Estimated by a model fitted to DFT

{"formula": "4H-SiC", "sg": "P63mc", "case": "substitutional Ni on the Si site and one Te atom in place of a host Si atom on neighbouring sites", "xc": "ML-predicted HSE06", "pair binding energy (Ni_Si(-2) + Te_Si(0) → Ni_Si–Te_Si(-2)) [eV]": 0.48}
{"formula": "polar orthorhombic HfO2", "case": "first-neighbour pair formed by the Zr_Hf substitutional defect and W on the Hf sublattice", "xc": "ML-HSE06", "stabilization energy of the pair in W_Hf(-5) + Zr_Hf(-1) → W_Hf–Zr_Hf(-6) [eV]": -0.04}